Note: every value here is a machine-learned estimate of the named method's result; none was calculated or measured. Some random noise has been added.

What does estimated DFT (r2SCAN) give for the relaxed separation energy per unit area of Al3Sc(111) on B-terminated HfB2(0001) (aluminium diboride structure) with Cl at a dose of 1.2e15 cm^-2 between them (remark: not checked against measurements)? 0.4 J/m^2.
In the case of the W(110)-on-B-terminated HfB2(0001) (aluminium diboride structure) interface carrying 5.9 atoms of S per square nanometre (remark: not checked against measurements), the relaxed separation work from estimated DFT (r2SCAN) is 0.2 J/m^2.
Our estimated r2SCAN+rVV10 estimate of the relaxed interfacial work of separation for a layer of In(101) on a substrate of VSi-terminated V3Si(001) (A15 structure) with F at an areal density of 9.2 nm^-2 sandwiched between them (remark: this method has passed no lab check, and failed one on pairs that react) is 1.1 J/m^2.
Estimated DFT (r2SCAN) puts the work of separation for Ba(110) on Sc2O3(110) (bixbyite structure) with Al at an areal density of 7.3 nm^-2 between them (remark: not checked against measurements) at 0.8 J/m^2.
Checked the estimated r2SCAN+rVV10 relaxed work of separation (cost per unit area of detaching the film, with the impurity on the more favourable face) for an interface holding 0.88 ML of O between Pt(001) and GaPO4(01-12) (berlinite structure) (remark: this method failed a lab check: a work of adhesion's change between two substrates) and got 0.25 J/m^2.
What does estimated DFT (r2SCAN) give for the relaxed separation work (lower of the values for leaving the impurity on the film or on the substrate) of Cu(111) deposited over 4.8 atoms of B per square nanometre on Ni2Si(210) (Co2Si structure) (remark: not checked against measurements)? 2.7 J/m^2.
When the Ir(111)-on-BaO-terminated BaSnO3(001) (cubic perovskite structure) interface carrying 2.9 atoms/nm² of B (remark: this method failed a lab check: a work of adhesion's change between two substrates) is treated with estimated r2SCAN+rVV10, the relaxed adhesion energy (work per area to split the interface, minimized over which surface keeps the impurity) is about 1.7 J/m^2.
The predicted separation energy per unit area (after relaxation, impurity kept on the side that minimizes the energy) for the In(101)/ZrO2(111) (baddeleyite structure) stack with 5.4 S atoms per square nanometre between the layers (remark: this method failed a lab check: a work of adhesion's change between two substrates), using estimated r2SCAN+rVV10, is about 0.8 J/m^2.
